Estimates, from a fitted model

Columns: ML-estimated κ_L [W m⁻¹ K⁻¹]; ML-estimated formation enthalpy [eV/atom]; ML-estimated thermal conductivity [W m⁻¹ K⁻¹]
Gd2Zn3Ag9Ge7 is 1.32, -0.23, 15.9
Ca5In2Bi6 is 0.86, -0.69, 10.2
CeTi6S8 is 5.3, -1.65, 2.21
Yb0.94Fe4Sn0.1207Sb11.9493 is 1.22, -0.19, 1.47
SrSb0.04Bi1.96Te4 is 0.83, -0.62, 0.84
SnY3SbTe7 is 0.71, -1.05, 0.61
Ba5Al2Sb6 is 0.79, -1.00, 0.92
Nb0.86CoSb0.98P0.02 (F-43m) is 4.39, -0.36, 7.6
KTe2In0.7Ge0.3 is 0.51, -0.73, 0.57
CdTi(NiSi)2 (F-43m) is 5.4, -0.52, 9.4
CeTaSb3 (No. 57) is 2.16, -0.70, 3.68
Mn2AlAs is 8.3, -0.41, 8.6
Hf0.05Zr0.95N0.56 is 16.4, -1.50, 16.5
NbTeAs is 7.2, -0.54, 8.7
BaFe2Te3 is 1.17, -0.74, 1.43
Zr1.12Ir0.833Pt0.147Sb0.9 is 5.3, -1.02, 5.3
Li0.2Cd0.92Mg0.08P2 is 2.73, -0.27, 2.09
Ag3Te4Bi3S2 is 0.341, -0.23, 0.364
ordered In0.875Ga0.125Sb (No. 216) is 5.4, -0.15, 5.5
In0.18Ga0.82P is 38.7, -0.49, 19.8
Nb0.081Ta0.729CoSb is 2.88, -0.32, 3.55
Ba3SiS is 0.83, -1.15, 0.65
NdSb12Rh4 is 1.93, -0.46, 3.16
FeMn2P12 is 21.7, -0.36, 10.8